Estimated by a model fitted to DFT

Q: What does ML-predicted r2SCAN+rVV10 give for Fm-3m RbCl(100) on C2/m In2Ge2O7(010)?
A: The interface separation energy is 0.73 J/m².

Q: What does ML-predicted r2SCAN+rVV10 give for a TaP (101)/AuZn (100) junction?
A: The interface separation energy is 2.62 J/m².

Task: estimate the ML-predicted r2SCAN+rVV10 result for a Mo2B (001)/TlBr (110) junction (remark: this method failed a lab check: work of separation).
Answer: interface separation energy 1.28 J/m²

Task: estimate the ML-predicted r2SCAN+rVV10 result for an Y3Ge5 (001)/CuInTe2 (001) junction (remark: this method failed a lab check: work of separation).
Answer: interface separation energy 1.33 J/m²

Q: What does ML-predicted r2SCAN+rVV10 give for Im-3m W(100) on P63mc AlN(0001)A (remark: this method failed a lab check: work of separation)?
A: The interface separation energy is 4.04 J/m².

Q: What does ML-predicted r2SCAN+rVV10 give for a Nb3Si2 (110)/Zr3AlN (001) junction?
A: The interface separation energy is 3.74 J/m².

Task: estimate the ML-predicted r2SCAN+rVV10 result for a Ba2NF (10-14)/Cu3TaSe4 (100) junction.
Answer: interface separation energy 1.3 J/m²

Q: What does ML-predicted r2SCAN+rVV10 give for a ThTe (110)/Ag (100) junction?
A: The interface separation energy is 1.63 J/m².

Q: What does ML-predicted r2SCAN+rVV10 give for an Ir (110)/TiSe2 (0001) junction?
A: The interface separation energy is 1.82 J/m².

Task: estimate the ML-predicted r2SCAN+rVV10 result for an In (101)/Hf2Te (100) junction.
Answer: interface separation energy 1.44 J/m²

Q: What does ML-predicted r2SCAN+rVV10 give for a LaGaO3 (001)/GaP (110) junction?
A: The interface separation energy is 1.47 J/m².

Task: estimate the ML-predicted r2SCAN+rVV10 result for a Sr2Si (100)/SiO2 (001) (P41212) junction.
Answer: interface separation energy 3.1 J/m²

Task: estimate the ML-predicted r2SCAN+rVV10 result for Im-3m Li(111) on P-62m NaO(10-10) (remark: this method failed a lab check: work of separation).
Answer: interface separation energy 1.24 J/m²

Q: What does ML-predicted r2SCAN+rVV10 give for a PbS (111)/BaAgSb (0001) junction?
A: The interface separation energy is 0.76 J/m².

Task: estimate the ML-predicted r2SCAN+rVV10 result for a TiAl3 (101)/ScVO4 (110) junction (remark: this method failed a lab check: work of separation).
Answer: interface separation energy 2.16 J/m²

Q: What does ML-predicted r2SCAN+rVV10 give for P6/mmm SrPd5(10-10) on P-3m1 Sb2Te(0001)?
A: The interface separation energy is 2.45 J/m².

Q: What does ML-predicted r2SCAN+rVV10 give for Pm-3m NbIr3(100) on F-43m ZnSe(110) (remark: this method failed a lab check: work of separation)?
A: The interface separation energy is 2.22 J/m².

Task: estimate the ML-predicted r2SCAN+rVV10 result for a NaHF2 (01-12)/CdAs2O6 (10-12) junction.
Answer: interface separation energy 0.81 J/m²

Task: estimate the ML-predicted r2SCAN+rVV10 result for a Ti2AlC (0001)/HfB12 (100) junction.
Answer: interface separation energy 5.25 J/m²

Task: estimate the ML-predicted r2SCAN+rVV10 result for Cmc21 BaZnF4(010) on Pnma GaO2H(100).
Answer: interface separation energy 0.48 J/m²

Task: estimate the ML-predicted r2SCAN+rVV10 result for a Ru7B3 (0001)/K3OI (100) junction (remark: this method failed a lab check: work of separation).
Answer: interface separation energy 1.81 J/m²

Task: estimate the ML-predicted r2SCAN+rVV10 result for a MgTe (10-10)/Ba3P4 (010) junction.
Answer: interface separation energy 0.79 J/m²

Q: What does ML-predicted r2SCAN+rVV10 give for Cmcm ZrTe5(010) on Fm-3m Pt(100)?
A: The interface separation energy is 1.8 J/m².

Q: What does ML-predicted r2SCAN+rVV10 give for Pnma PtSi(100) on Fm-3m Co2MnAl(100)?
A: The interface separation energy is 3.78 J/m².

Q: What does ML-predicted r2SCAN+rVV10 give for a LaPd3 (110)/LuNiSb (110) junction (remark: this method failed a lab check: work of separation)?
A: The interface separation energy is 2.98 J/m².

Q: What does ML-predicted r2SCAN+rVV10 give for a Rb2Te (111)/SrMg2N2 (0001) junction?
A: The interface separation energy is 0.38 J/m².

Q: What does ML-predicted r2SCAN+rVV10 give for the HfO2 (101) (tetragonal zirconia structure)/Sr (001) interface (remark: this method failed a lab check: a work of adhesion's change between two substrates)?
A: The work of interfacial separation per unit area is 0.92 J/m².

Task: estimate the ML-predicted r2SCAN+rVV10 result for an YPt3 (100)/LaRh (001) junction.
Answer: interface separation energy 3.59 J/m²

Task: estimate the ML-predicted r2SCAN+rVV10 result for a CaUO4 (01-12)/YCuO2 (11-20) junction.
Answer: interface separation energy 1.17 J/m²

Q: What does ML-predicted r2SCAN+rVV10 give for a Mo3Si (111)/SrNiF6 (11-20) junction (remark: this method failed a lab check: work of separation)?
A: The interface separation energy is 3.79 J/m².

Task: estimate the ML-predicted r2SCAN+rVV10 result for La(001) on ZnAl2O4(001) (spinel structure) (remark: this method failed a lab check: a work of adhesion's change between two substrates).
Answer: work of interfacial separation per unit area 1.68 J/m²

Q: What does ML-predicted r2SCAN+rVV10 give for Pm-3m Ti3AlN(110) on P-4m2 AlGaAs2(100) [zincblende (110)] (remark: this method failed a lab check: work of separation)?
A: The interface separation energy is 3.4 J/m².